Estimates for ideal, clean interfaces

At the ML-estimated r²SCAN+rVV10 level, R-3c Zr3O(0001) on P21/c MoO2(010) shows a work of separation of 4.33 J/m².
At the ML-estimated r²SCAN+rVV10 level, Fe(110) on PdSi(011) (MnP structure) (remark: this method has passed no lab check, and failed one on pairs that react) shows a work of separation of 3.47 J/m².
At the ML-estimated r²SCAN+rVV10 level, a CsCl-type PrHg(111)/tetragonal MgF2(100) stack (remark: this method failed a lab check: work of separation) shows a work of separation of 0.72 J/m².
According to ML-estimated r²SCAN+rVV10, a pyrochlore Bi2Ru2O7(110)/tetragonal Sn(100) stack has a work of separation of 1.54 J/m².
At the ML-estimated r²SCAN+rVV10 level, a cubic HfRu(100)/trigonal Ta2C(0001) stack shows a work of separation of 5.74 J/m².
At the ML-estimated r²SCAN+rVV10 level, a fcc Pb(111)/monoclinic Ir4Si5(001) stack shows a work of separation of 2.03 J/m².
According to ML-estimated r²SCAN+rVV10, a cubic Si(110)/cubic ScPdSb(110) stack has a work of separation of 2.12 J/m².
According to ML-estimated r²SCAN+rVV10, a fcc Au(100)/cubic CdSe(100) stack (remark: this method failed a lab check: work of separation) has a work of separation of 0.98 J/m².